Surrogate-model predictions

- P42/mnm IrO2(100) on R-3m LiRhO2(10-14): estimated r2SCAN+rVV10 (remark: this method failed a lab check: work of separation) work of separation 2.4 J m-2
- film of Nb(110) on Sr-ended SrSnO3(010): estimated r2SCAN+rVV10 (remark: this method failed a lab check: a work of adhesion's change between two substrates) work of separation 1.4 J m-2
- HfTe2(0001) deposited on BaCu4S3(010): estimated r2SCAN+rVV10 (remark: this method failed a lab check: work of separation) work of separation 0.5 J m-2
- Fd-3m Gd2Sn2O7(110) on I4/mcm Ba3SiO5(112): estimated r2SCAN+rVV10 work of separation 0.9 J m-2
- InBr(010) deposited on BaTe(100): estimated r2SCAN+rVV10 work of separation 0.4 J m-2
- film of Y(0001) on ZrN(001): estimated r2SCAN+rVV10 (remark: this method has passed no lab check, and failed one on pairs that react) work of separation 2.4 J m-2
- film of Rh(111) on TaSi2(11−21): estimated r2SCAN+rVV10 (remark: this method has passed no lab check, and failed one on pairs that react) work of separation 5.3 J m-2
- Fm-3m Ag(111) on Pnma Ni3B(010): estimated r2SCAN+rVV10 work of separation 3.2 J m-2
- Cu2GeTe3(010) deposited on SnSe(010) (Cmcm): estimated r2SCAN+rVV10 (remark: this method failed a lab check: work of separation) work of separation 0.4 J m-2
- Pm-3m ScPd3(110) on R-3c AlF3(10-14): estimated r2SCAN+rVV10 (remark: this method failed a lab check: work of separation) work of separation 1 J m-2
- Ti(10-10) deposited on Pd3B(110): estimated r2SCAN+rVV10 work of separation 4.5 J m-2
- BAs(111)B deposited on NaLuS2(0001): estimated r2SCAN+rVV10 work of separation 0.5 J m-2